Surrogate-model predictions

Q: What does estimated HSE06 hybrid DFT give for the niobium-sodium pair (Nb_Hf–Na_i) in baddeleyite-type hafnium oxide?
A: The E_bind ((Nb_Hf-Na_i)^{-} from Nb_Hf^{-} + Na_i^{0}, > 0 is attractive) is 0.4 eV.